Machine-learning estimates, not calculations

| Formula | Space group | Case | Functional | Remark | Transition level for -2/-3 relative to the VBM [eV] |
|---|---|---|---|---|---|
| o-HfO2 | Pca21 | complex of a W_Hf substitution and a V_Hf vacancy | ML-HSE06 | shallow levels aren't counted | 3.92 |